Machine-learning estimates, not calculations

When P occupying one O site immediately neighbouring a single Mg atom replacing Al in θ-Al2O3 is calculated with estimated HSE06, the binding energy of the neutral pair is 2.54 eV.
We ran ML-HSE06 on a complex of S on the Si site and the Ge vacancy in SiGe, ordered as zinc blende (the real alloy is random) and found that its binding energy (positive if they attract) (Fermi level at mid-gap) is 2.39 eV.
We ran surrogate HSE06 on a complex of Sc at a Be site and Ti at a Be site in wurtzite BeO and found that its reaction energy gain for Sc_Be(+1) + Ti_Be(+2) → Sc_Be–Ti_Be(+3) is -1.33 eV.
When C on Si's site next to interstitial Co in silicon is calculated with ML-estimated HSE06, the binding energy (positive if they attract) (C_Si(0) + Co_i(+1) → C_Si–Co_i(+1)) is -0.11 eV.